Predictions of a model fitted to DFT for materials that may not exist (not calculations).

When monoclinic Ca$_2$IrAl (Cc) is calculated with ML-DFT-r2SCAN, the ω$_p$ is 3.06 eV.

We ran ML-DFT-r2SCAN on rhombohedral Sm$_4$TiAlTl$_2$RuPt (R3m) and found that its ω$_p$ is 2.09 eV.

When rhombohedral Hf$_3$O (R32) is calculated with ML-DFT-r2SCAN, the ω$_p$ is 1.68 eV.

When monoclinic LaThSe$_3$ (C2/m) is calculated with ML-DFT-r2SCAN, the ω$_p$ is 2.35 eV.

We ran ML-DFT-r2SCAN on orthorhombic SrAg$_{10}$In$_2$ (Pnnm) and found that its ω$_p$ is 4.98 eV.

We ran ML-DFT-r2SCAN on rhombohedral Y$_3$NbIr$_8$ (R3m) and found that its ω$_p$ is 2.77 eV.

When tetragonal CoRhIr$_6$ (P4/mmm) is calculated with ML-DFT-r2SCAN, the ω$_p$ is 5.67 eV.

When monoclinic LaGa$_6$Al$_2$ (P2$_1$/c) is calculated with ML-DFT-r2SCAN, the ω$_p$ is 4.56 eV.

We ran ML-DFT-r2SCAN on monoclinic Mg$_4$Sc$_6$Si$_3$Ni$_2$Pd$_9$ (P2/m) and found that its ω$_p$ is 3.36 eV.

We ran ML-DFT-r2SCAN on Sr6Au2Pt (P21/c) and found that its ω$_p$ is 1.94 eV.

When cubic Rh$_2$LuPb (Pm$\bar{3}$n) is calculated with ML-DFT-r2SCAN, the ω$_p$ is 4.26 eV.

We ran ML-DFT-r2SCAN on monoclinic BaAg$_2$Sn$_8$ (C2/m) and found that its ω$_p$ is 4.21 eV.

When orthorhombic GaRh$_6$Al$_6$ (Immm) is calculated with ML-DFT-r2SCAN, the ω$_p$ is 4.16 eV.

When trigonal FeTi$_3$S$_6$ (P$\bar{3}$1c) is calculated with ML-r²SCAN+rVV10, from the Fermi surface, the ⟨ω$_p$⟩ is 2.06 eV.

We ran ML-DFT-r2SCAN on tetragonal HfNp$_7$Te$_9$ (I4$_1$/acd) and found that its ω$_p$ is 1.89 eV.

When In2Au4Zn3 (C2/m) is calculated with ML-DFT-r2SCAN, the ω$_p$ is 6.93 eV.

We ran ML-DFT-r2SCAN on triclinic TaCu$_2$Ir (P$\bar{1}$) and found that its ω$_p$ is 3.19 eV.

When YPtAl5 (P4/mmm) is calculated with ML-DFT-r2SCAN, the ω$_p$ is 5.19 eV.

When orthorhombic La$_{13}$Zr$_2$Co$_6$Au$_5$ (Pmm2) is calculated with ML-DFT-r2SCAN, the ω$_p$ is 1.94 eV.

We ran ML-DFT-r2SCAN on Hf2ScTa8As7CN (Fm-3m) and found that its ω$_p$ is 3.08 eV.

When YSc5Zn6 (Cmmm) is calculated with ML-DFT-r2SCAN, the ω$_p$ is 3.75 eV.

We ran ML-DFT-r2SCAN on Sr2RuZn3 (P3m1) and found that its ω$_p$ is 3.45 eV.

We ran ML-DFT-r2SCAN on Ag3Ga2Te5 (Imm2) and found that its ω$_p$ is 2.20 eV.

We ran ML-DFT-r2SCAN on Zn4Pt10Ga21 (C2/m) and found that its ω$_p$ is 4.28 eV.

We ran ML-r²SCAN+rVV10 on monoclinic Ba$_4$Fe$_2$CuF (Pm) and found that its ω$_p$ is 1.27 eV.

When orthorhombic Ti$_5$VSi$_6$ (Immm) is calculated with ML-DFT-r2SCAN, the ω$_p$ is 2.80 eV.

When CaCuRhO4 (C2/c) is calculated with ML-r²SCAN+U, the ω$_p$ is 0.86 eV.

We ran ML-DFT-r2SCAN on orthorhombic Th$_3$Be$_4$Rh$_2$W$_6$ (Pmma) and found that its ω$_p$ is 3.08 eV.

We ran ML-DFT-r2SCAN on tetragonal LiCr$_4$Se$_5$ (I$\bar{4}$) and found that its ω$_p$ is 1.31 eV.

We ran ML-DFT-r2SCAN on orthorhombic YNb$_6$Si$_3$Mo$_3$C$_5$ (Cmme) and found that its ω$_p$ is 2.82 eV.

We ran ML-DFT-r2SCAN on orthorhombic Mn$_2$VSi (Cmcm) and found that its ω$_p$ is 2.69 eV.

We ran ML-DFT-r2SCAN on monoclinic FeIr$_3$Zn (C2/c) and found that its ω$_p$ is 2.86 eV.